# ML estimates for materials that may not exist

diamond (110) contacted by PdAs2; ML-r2SCAN; interface energy: 4.3 J/m²
H-terminated diamond (110) contacted by Sn; ML-r2SCAN; interface energy: -0.4 J/m²
AlP (001) contacted by LaZn; ML-r2SCAN; interface energy: -1.0 J/m²
ZnO (10-10) contacted by ErAs; ML-r2SCAN; interface energy: -1.3 J/m²